* Ta$_{15}$Sb$_4$Te$_6$AuS$_7$ (P-3m1): ML-r2SCAN+rVV10, from the Fermi surface mean plasma frequency 1.7 eV
* Pd6Ag5Sb (Immm): ML-r²SCAN plasma frequency 5.0 eV
* PbBe$_2$SiAs$_4$ (I-4): ML-r²SCAN mean κ$_{lat}$ at room temperature with no phonon–isotope scattering (r2SCAN phonon BTE) 24 W/m-K
* amorphous Te34Se66: ML-r2SCAN+rVV10 (remark: a learned potential made the glass) formation energy 0.1 eV/atom
* β-Al$_{0.5}$In$_{0.25}$Ga$_{1.25}$O$_3$–β-Al$_{1.5}$In$_{0.25}$Ga$_{0.25}$O$_3$ heterointerface, coherently strained to (001)-oriented β-Al$_{1.25}$In$_{0.25}$Ga$_{0.5}$O$_3$: an ML model of a dielectric-dependent hybrid + spin-orbit coupling (remark: this method failed a lab check) E$_c$(second layer) - E$_c$(first layer) 0.7 eV
* Ba5CdGa6SeO18 (R-3), Cd on Ba's site, in the growth that favours it most: ML-r2SCAN with HSE06 band edges (remark: further charges may be stable) formation energy ΔE$_f$ with the Fermi level at the center of the bandgap 1.0 eV
* In$_3$Cu$_8$Mg (R3m): ML-r²SCAN plasma frequency 6.1 eV
* C-type Lu$_2$O$_3$(110) with a tetragonal NbPd$_3$(001) overlayer: ML-r2SCAN+rVV10 (remark: this method failed a lab check) work of interfacial separation 2.0 J m⁻²
* monoclinic TaON(111)/palmierite-type Ba$_3$V$_2$O$_8$(01-12) heterojunction: ML-r2SCAN+rVV10 with HSE06 band edges E$_v$(film) - E$_v$(substrate) 1.4 eV
* ThK$_2$F$_6$(10-11) slab (P321), from the bulk band edges: ML-r²SCAN IP 8.8 eV
* Pb2InGaTe4 (R-3m): ML-r2SCAN+rVV10 formation energy from the elements -0.3 eV/atom
* MgRh3Ga2 (P-3m1), (02-21) surface: ML-RPBE RPBE ΔE$_{ads}$(*H) -0.4 eV
* SrTa2O6 (C2/m), interstitial Ta, in the growth that favours it most: ML-r2SCAN with HSE06 band edges (remark: further charges may be stable) formation energy ΔE$_f$ with the Fermi level at the center of the bandgap -0.4 eV
* a-Se$_{0.71}$Ge$_{0.22}$Te$_{0.07}$: ML-r2SCAN with HSE06's shift (remark: a learned potential made the glass; this method failed a lab check) predicted band gap energy by the Tauc method 1.6 eV
* amorphous Co88Hf12 oxide: ML-r2SCAN with HSE06's shift (remark: a learned potential made the glass; this method failed a lab check) predicted band gap energy by the Tauc method 3.8 eV
* A15 Cr$_3$Si(111) on trigonal SrZn$_2$As$_2$(0001): ML-r2SCAN+rVV10 with HSE06 band edges (remark: this method failed a lab check) Schottky barrier to the conduction band 0.5 eV
* potassium pertechnetate (I4$_1$/a), H$_{i}$: ML-HSE06 (remark: further charges may be stable) (+/0) defect level above the top of the valence band 3.1 eV
* AlInCu$_2$O$_5$ (P2$_1$): ML-HSE06 predicted bandgap energy 3.1 eV
* amorphous Al47Ba29Ca24 oxide: ML-r2SCAN with HSE06's shift (remark: a learned potential made the glass; this method failed a lab check) predicted band gap energy by the Tauc method 5.0 eV
* Pd2Mg (Cmcm): ML-r²SCAN predicted bandgap energy 0.0 eV
* 1L-WSe$_2$ on a NiSi$_2$(110) electrode: ML-r2SCAN+rVV10 unrelaxed work of separation W$_{sep}$ 0.4 J m⁻²
* cubic BaMoO$_3$(100) on cubic BaS(100): ML-r2SCAN+rVV10 with HSE06 band edges (remark: this method failed a lab check) Schottky barrier to the conduction band 0.9 eV
* monolayer WSe2 on ZrC(100): ML-r2SCAN+rVV10 unrelaxed work of separation W$_{sep}$ 0.5 J m⁻²
* RhAl$_6$Mn$_2$Sr$_6$ (P6$_3$/mmc): ML-r²SCAN plasma frequency 1.9 eV
* tetragonal NaMgAs(001)/CaFe2O4-type SrY$_2$O$_4$(001) heterojunction: ML-r2SCAN+rVV10 with HSE06 band edges E$_v$(film) - E$_v$(substrate) 2.7 eV
* ω-titanium, dilute-limit Co incorporation: ML-r²SCAN dissolution energy from the elemental solute 0.6 eV
* Ir$_3$Y$_2$Si (R-3m): ML-r²SCAN formation energy from the elements -1.0 eV/atom
* RhLi$_2$Rb$_2$O$_4$(001) slab (C2/m), from the bulk band edges: ML-HSE06 IP 2.7 eV
* a-Sb$_{0.42}$S$_{0.3}$Se$_{0.19}$Ge$_{0.09}$: ML-r2SCAN+rVV10 (remark: a learned potential made the glass) material density 4.7 g/cm^3
* Ir (Fm-3m), dilute Co solute: ML-r²SCAN dissolution energy from the elemental solute 0.1 eV
* PtNi$_2$Rb$_2$Se$_4$ (Fmmm): ML-r2SCAN+rVV10 effective mass (holes) 2.2 m0
* LaAl0.5In0.5O3/Ba0.5Sr0.5Zr0.75Sn0.25O3 on LaAl0.5In0.5O3(001): an ML model of a dielectric-dependent hybrid + spin-orbit coupling (remark: this method failed a lab check) E$_v$(first layer) - E$_v$(second layer) 0.4 eV